Calculated results with some random noise added

Q: What does approximate DFT-HSE06 give for the titanium-magnesium pair (Ti_Hf–Mg_Hf) in ordered Hf0.5Zr0.5O2 [Pc, monoclinic] (an ordered alloy) (remark: the host may rearrange around Mg_Hf–Ti_Hf(+2); the host may rearrange around Mg_Hf–Ti_Hf(+1))?
A: The double donor level (+2/+1) below E_c is 5.33 eV.